Machine-learning estimates, not calculations

Crystal  Method  Remark  Result
Pd(001) on Si-ended Ti3SiC2(0001) (312 MAX structure)  ML-estimated r2SCAN+rVV10  this method has passed no lab check, and failed one on pairs that react  work of separation (WoS) 5.12 J m-2
monoclinic zirconium tritelluride (001) on tetragonal AgLaOS(001)  ML-estimated r2SCAN+rVV10  this method failed a lab check: work of separation  work of interfacial separation 0.85 J m-2
hexagonal AuSn(10-11) on tetragonal Rb2HgO2(001)  ML-estimated r2SCAN+rVV10  this method failed a lab check: work of separation  work of interfacial separation 0.45 J m-2
cubic LaPt2(111) on tetragonal tantalum dioxide (100)  ML-estimated r2SCAN+rVV10  -  work of interfacial separation 2.47 J m-2
orthorhombic nickel monosilicide (011) on trigonal SrZn2As2(10-11)  ML-estimated r2SCAN+rVV10  this method failed a lab check: work of separation  work of interfacial separation 1.41 J m-2
cubic PtSn2(111) on trigonal lanthanum oxide (01-11)  ML-estimated r2SCAN+rVV10  this method failed a lab check: work of separation  work of interfacial separation 0.71 J m-2
orthorhombic SrSn(001) on hexagonal lithium peroxide (10-10)  ML-estimated r2SCAN+rVV10  this method failed a lab check: work of separation  work of interfacial separation 0.7 J m-2
fcc cobalt(111) on C15 LuIr2(111)  ML-estimated r2SCAN+rVV10  -  work of interfacial separation 3.81 J m-2
fcc nickel(100) on hexagonal BaAgSb(0001)  ML-estimated r2SCAN+rVV10  this method failed a lab check: work of separation  work of interfacial separation 0.88 J m-2
cubic LaPt2(111) on cubic yttrium dodecaboride (111)  ML-estimated r2SCAN+rVV10  -  work of interfacial separation 4.33 J m-2
orthorhombic Cu2SnTe3(010) on trigonal AgScSe2(10-10)  ML-estimated r2SCAN+rVV10  this method failed a lab check: work of separation  work of interfacial separation 0.33 J m-2
cubic HoTl(110) on α-Ga(001)  ML-estimated r2SCAN+rVV10  -  work of interfacial separation 1.9 J m-2
B2 HoRh(110) on tetragonal tin dioxide (110)  ML-estimated r2SCAN+rVV10  this method failed a lab check: work of separation  work of interfacial separation 2.9 J m-2
tetragonal TiAlN2(110) [rock salt (100)] on zinc-blende zinc telluride (110)  ML-estimated r2SCAN+rVV10  this method failed a lab check: work of separation  work of interfacial separation 0.48 J m-2
P-3m1 CaMg2Sb2(0001) on Fd-3m Ge(110)  ML-estimated r2SCAN+rVV10  -  work of interfacial separation 0.94 J m-2
Y(0001) on Nb2C(0001) (anti-CdI2 structure)  ML-estimated r2SCAN+rVV10  this method has passed no lab check, and failed one on pairs that react  work of separation (WoS) 3.43 J m-2
indium monoselenide (0001) (P6_3/mmc) on trigonal SrZn2P2(0001)  ML-estimated r2SCAN+rVV10  -  work of interfacial separation 0.48 J m-2
bcc cesium(110) on pyrochlore lanthanum zirconate (110)  ML-estimated r2SCAN+rVV10  this method failed a lab check: work of separation  work of interfacial separation 0.34 J m-2
trigonal CaCd2As2(10-11) on trigonal SrMg2As2(10-11)  ML-estimated r2SCAN+rVV10  -  work of interfacial separation 1.26 J m-2
P6/mmm YCu5(10-10) on Cmcm SrSn(111)  ML-estimated r2SCAN+rVV10  -  work of interfacial separation 1.64 J m-2
fcc copper(100) on β-Zr2N2S(0001)  ML-estimated r2SCAN+rVV10  this method failed a lab check: work of separation  work of interfacial separation 1.75 J m-2
orthorhombic antimony selenide (100) on cubic lead titanate (110)  ML-estimated r2SCAN+rVV10  -  work of interfacial separation 0.47 J m-2
P63/m LaBr3(10-10) on P4/nmm LaCuOSe(100)  ML-estimated r2SCAN+rVV10  -  work of interfacial separation 0.41 J m-2
cubic LaCd(111) on trigonal SrZn2P2(0001)  ML-estimated r2SCAN+rVV10  this method failed a lab check: work of separation  work of interfacial separation 1.7 J m-2